At the ML-r²SCAN level, Cs2NbO2F3 [Pnma] shows an average electron effective mass of 3.5 mₑ.
According to ML-r2SCAN+rVV10, Ca3 F20 Mg5 Xe1 [P-1, no. 2] has an average electron effective mass of 13.0 mₑ.
According to ML-r²SCAN, Br5 Th1 Tl1 [P2<sub>1</sub>/m, no. 11] has an average electron effective mass of 7.4 mₑ.
According to ML-r2SCAN+rVV10, Al2 Ru3 Si3 [P-4n2, no. 118] has an average electron effective mass of 1.24 mₑ.